These calculated values have been blurred a little, so none is exact

formula, symmetry, system, method, remark, result
HfO2, Pca21, pair made of substitutional Al on the Hf site and substitutional Ti on the Hf site, approximate DFT-HSE06, the host may rearrange around Al_Hf–Ti_Hf(+1), binding energy (positive if they attract) (Al_Hf(0) + Ti_Hf(+1) → Al_Hf–Ti_Hf(+1)) 0.48 eV
diamond cubic Si, -, pair made of a substitutional Bi atom and a substitutional Te atom, approximate DFT-HSE06, -, binding energy (positive if they attract) (Bi_Si(+1) + Te_Si(+2) → Bi_Si–Te_Si(+3)) -0.64 eV
α-Al2O3, R-3c, pair made of substitutional C on the O site and substitutional C on the O site, approximate DFT-HSE06, C_O–C_O(+8) may not be converged; the host may rearrange around C_O–C_O(+8); C_O(+4) may not be converged; a level of C_O–C_O may be missing, binding energy (positive if they attract) (C_O(+4) + C_O(+4) → C_O–C_O(+8)) -2.34 eV
beta-Ga2O3, C2/m, N on O's site next to Si on Ga's site, approximate DFT-HSE06, -, binding energy (positive if they attract) (between neutral defects) 1.41 eV
hexagonal GaN, -, pair made of substitutional Al on the Ga site and substitutional C on the Ga site, approximate DFT-HSE06, -, binding energy (positive if they attract) (between neutral defects) 0.08 eV
quartz (SiO2), P3221, oxygen divacancy, approximate DFT-HSE06, v_O–v_O(+2) may not be converged, binding energy (positive if they attract) (v_O(0) + v_O(+2) → v_O–v_O(+2)) 0.66 eV